Formula & Symmetry & Case & Functional & Remark & Result \\
\hline
amorphous silicon lanthanum oxynitride (La/(Si+La) = 0.31, N/(N+O) = 0.39) & - & - & ML-r²SCAN & a learned potential made the glass & E$_{form}$ -2.42 eV/atom \\
BeNiHfS4 & Pnma & (201) surface & ML-r2SCAN+rVV10 & - & surface energy σ 0.87 J m-2 \\
rhombohedral Sr$_{20}$In$_3$GaSi$_{12}$ & R-3m, rhombohedral & (01-15) surface plane & ML-r²SCAN & - & work function φ 2.70 eV \\
CsLaMgSe3 & No. 63 & - & ML-r2SCAN+rVV10 & - & average electron effective mass 0.74 m0 \\